Estimates, from a fitted model

# ML-estimated fundamental gap [eV]; ML-estimated thermal conductivity [W/(m K)]; ML-estimated enthalpy of formation [eV per atom]; ML-estimated static relative permittivity; ML-estimated Debye temperature θ_D [K]
K3Bi6S10I is 1.1, 0.61, -0.64, 47.9, 185
Sr2Ni4Te7O21 is 3.4, 1.61, -1.49, 10.4, 309
CdGe0.9Si0.1As2 is 0.71, 3.40, -0.12, 15.6, 247
La1.1Sc0.9O3 is 5.8, 4.65, -3.91, 28.3, 510
K7Se3I7Cl12 is 1.9, 0.63, -1.10, 8.6, 148
Bi3PSe8Sn2 is 0.61, 0.58, -0.34, 121, 177
Li2ZnGe2S6 is 3.3, 2.27, -0.87, 8.2, 308
SrYHoSi4N8 is 4.3, 4.15, -1.55, 15.1, 602
Ca3Er2(PS4)4 is 3.0, 1.18, -1.27, 10.8, 282
V2Mg0.1Ni2.9O8 (P21/c) is 2.3, 4.91, -1.93, 8.5, 542
Ba2TbNbCe0.0144Sm0.0036O6.04 is 3.7, 2.45, -3.41, 41.2, 422
CaAl2Cl8 is 7.1, 0.98, -2.09, 4.52, 196
SrLi4ZnPd2O6 is 2.0, 2.20, -1.83, 10.8, 439
TiScCuS3 is 0.64, 1.62, -1.53, 25.9, 375
Ga0.77In0.23Se is 1.8, 5.1, -0.74, 10.5, 200
Ta0.05Cd0.95BiSe2Br is 1.5, 0.54, -0.61, 37.5, 159
NaRb2FeBr6 is 1.7, 0.83, -1.51, 7.8, 152
Rb2Hg3Se4 is 2.0, 0.376, -0.68, 13.8, 130
Na2NiGa0.9Co0.1F7 is 4.9, 2.12, -2.76, 6.8, 399
Ta2CoS5 is 0.44, 3.94, -1.02, 26.9, 271
Ce4FeSb2Se10 is 0.77, 0.75, -1.42, 26.9, 213
MnH12C4S is 4.1, 2.57, -0.15, 4.67, 302
Al0.2Zr0.8S2 is 1.8, 2.31, -1.69, 19.3, 316
Sn2SbS1.97Se0.03I3 is 1.6, 0.55, -0.40, 36.3, 147
CdCu2SiTe4 is 1.4, 1.87, -0.24, 11.7, 205
Au3Nb2AsS11 is 1.5, 1.91, -0.44, 10.2, 185
Cd0.85Ca0.15Ga2O4 is 3.8, 4.93, -2.09, 11.6, 429
KGaTe2 is 1.6, 1.27, -0.82, 10.5, 164
K2BaS2 is 3.5, 2.44, -1.75, 9.0, 230
Rb4PrAlF10 is 9.0, 0.84, -3.60, 7.0, 272
RbSnBr0.69F2.31 is 3.7, 0.71, -2.36, 10.6, 162
Ce0.5Ca3.5Bi3 is 0.38, 1.05, -1.00, 21.3, 192